Estimated by a model fitted to DFT

When P6222 NbSi2(0001) on P4/nmm LaOF(101) is calculated with ML-estimated r2SCAN+rVV10 (remark: this method failed a lab check: work of separation), the separation work is 1.32 J m⁻².
We ran ML-estimated r2SCAN+rVV10 on I41/amd Sn(110) on P3m1 CuScS2(11-20) (remark: this method failed a lab check: work of separation) and found that its separation work is 0.77 J m⁻².
When P-43m Cu3NbSe4(100) on Pnma CaTiO3(010) is calculated with ML-estimated r2SCAN+rVV10, the separation work is 1.01 J m⁻².
When FeNi(001) deposited on NiAl(110) is calculated with ML-estimated r2SCAN+rVV10, the separation work is 3.68 J m⁻².
We ran ML-estimated r2SCAN+rVV10 on Zr₂Si(211) deposited on SrZnF₄(101) (remark: this method failed a lab check: work of separation) and found that its separation work is 1.87 J m⁻².
When Cu₂ZnGeS₄(001) deposited on Ba₂OTe(001) is calculated with ML-estimated r2SCAN+rVV10, the separation work is 1.04 J m⁻².
When a Tl(0001) coating on YVO₄(110) is calculated with ML-estimated r2SCAN+rVV10 (remark: this method failed a lab check: a work of adhesion's change between two substrates), the ideal work of separation (W_sep) is 0.47 J m⁻².
When PtGe₂(010) deposited on InGaAs₂(001) [zincblende (100)] is calculated with ML-estimated r2SCAN+rVV10 (remark: this method failed a lab check: work of separation), the separation work is 1.4 J m⁻².
We ran ML-estimated r2SCAN+rVV10 on Pm-3m LuMg(110) on Fm-3m K2S(111) (remark: this method failed a lab check: work of separation) and found that its separation work is 0.43 J m⁻².
When Fm-3m Cu(111) on Fm-3m AgBr(100) is calculated with ML-estimated r2SCAN+rVV10 (remark: this method failed a lab check: work of separation), the separation work is 1.12 J m⁻².
We ran ML-estimated r2SCAN+rVV10 on Co₂Si(100) deposited on Nb(110) and found that its separation work is 5.13 J m⁻².
We ran ML-estimated r2SCAN+rVV10 on ScSb(100) deposited on Pa(110) and found that its separation work is 1.96 J m⁻².
When YSb(100) deposited on MgSe₂(100) is calculated with ML-estimated r2SCAN+rVV10 (remark: this method failed a lab check: work of separation), the separation work is 1.03 J m⁻².
We ran ML-estimated r2SCAN+rVV10 on a Pd(111) coating on OsB₂(110) (remark: this method has passed no lab check, and failed one on pairs that react) and found that its ideal work of separation (W_sep) is 3.91 J m⁻².
We ran ML-estimated r2SCAN+rVV10 on V₃Si(100) deposited on triclinic HfZrO₄(001) [baddeleyite (001)] (remark: this method failed a lab check: work of separation) and found that its separation work is 2.22 J m⁻².
We ran ML-estimated r2SCAN+rVV10 on I4/mmm Ba2HfS4(110) on P-3m1 SrMg2As2(10-11) and found that its separation work is 0.75 J m⁻².
When ZrB₁₂(111) deposited on Na₃Sb(0001) is calculated with ML-estimated r2SCAN+rVV10 (remark: this method failed a lab check: work of separation), the separation work is 1.21 J m⁻².
When RuSb₂(010) deposited on SiC(100) [F4̄3m] is calculated with ML-estimated r2SCAN+rVV10, the separation work is 2.86 J m⁻².
When Y₂O₃(110) deposited on YAlO₃(100) is calculated with ML-estimated r2SCAN+rVV10, the separation work is 1.89 J m⁻².
When WB(112) deposited on BiOCl(001) is calculated with ML-estimated r2SCAN+rVV10 (remark: this method failed a lab check: work of separation), the separation work is 0.58 J m⁻².
When Cr(110) on LaInO3(010) (orthorhombic perovskite structure) is calculated with ML-estimated r2SCAN+rVV10 (remark: this method failed a lab check: a work of adhesion's change between two substrates), the ideal work of separation (W_sep) is 3.03 J m⁻².
When YGe(111) deposited on PtS(101) is calculated with ML-estimated r2SCAN+rVV10 (remark: this method failed a lab check: work of separation), the separation work is 2.07 J m⁻².
When a Sr(111) coating on C54-structured TiSi₂(111) is calculated with ML-estimated r2SCAN+rVV10 (remark: this method has passed no lab check, and failed one on pairs that react), the ideal work of separation (W_sep) is 1.81 J m⁻².
We ran ML-estimated r2SCAN+rVV10 on a Cu(001) coating on Mg-terminated MgB₂(0001) (remark: this method has passed no lab check, and failed one on pairs that react) and found that its ideal work of separation (W_sep) is 2.87 J m⁻².